Estimated by a model fitted to DFT

{"formula": "IrGe (011) on ScSe (100)", "xc": "ML-predicted r2SCAN+rVV10", "work per unit area to separate the interface into two free surfaces [J/m²]": 1.99}
{"formula": "Be (0001) on hexagonal Si3N4 (0001)", "xc": "ML-predicted r2SCAN+rVV10", "remark": "this method failed a lab check: work of separation", "work per unit area to separate the interface into two free surfaces [J/m²]": 2.27}